Approximate values from a learned model for possibly hypothetical materials:

* Lu/H-terminated diamond(110) metal-semiconductor junction: ML-r²SCAN with HSE06 band edges (remark: this method failed a lab check) Schottky barrier height for electrons 4.4 eV